Task: estimate the ML-r2SCAN + spin-orbit coupling result for KGeSe3 [P-1].
Answer: valence spin splitting coefficient α 0.000 eV Å

Task: estimate the ML-r2SCAN + spin-orbit coupling result for tetragonal Ho3PON4 [I4/mcm, No. 140].
Answer: valence spin splitting coefficient α 0.000 eV Å

Task: estimate the ML-r2SCAN + spin-orbit coupling result for orthorhombic Ba2GeO4 (barium orthogermanate) [Pnma, No. 62].
Answer: valence spin splitting coefficient α 0.000 eV Å

Q: What does ML-r2SCAN + spin-orbit coupling give for tetragonal KBrF4 (potassium tetrafluorobromate) [I4/mcm, No. 140]?
A: The valence spin splitting coefficient α is 0.000 eV Å.

Q: What does ML-r2SCAN + spin-orbit coupling give for GeBr2F2 [C2/c]?
A: The valence spin splitting coefficient α is 0.000 eV Å.

Task: estimate the ML-r2SCAN + spin-orbit coupling result for Mg3N2 [R-3c].
Answer: valence spin splitting coefficient α 0.000 eV Å

Q: What does ML-r2SCAN + spin-orbit coupling give for tetragonal KNa2PS4 [P-42_1c, No. 114]?
A: The valence spin splitting coefficient α is 0.070 eV Å.

Q: What does ML-r2SCAN + spin-orbit coupling give for orthorhombic SrSc2Te4 [Pnma, No. 62]?
A: The valence spin splitting coefficient α is 0.000 eV Å.

Task: estimate the ML-r2SCAN + spin-orbit coupling result for monoclinic Rb2Ag(SeCN)3 [P2_1/c, No. 14].
Answer: valence spin splitting coefficient α 0.000 eV Å

Task: estimate the ML-r2SCAN + spin-orbit coupling result for orthorhombic LiSrI3 [Cmcm, No. 63].
Answer: valence spin splitting coefficient α 0.000 eV Å

Q: What does ML-r2SCAN + spin-orbit coupling give for monoclinic Rb2Na3IO6 [C2/m, No. 12]?
A: The valence spin splitting coefficient α is 0.000 eV Å.

Q: What does ML-r2SCAN + spin-orbit coupling give for orthorhombic Ta4H6F4O2 [Amm2, No. 38]?
A: The valence spin splitting coefficient α is 0.206 eV Å.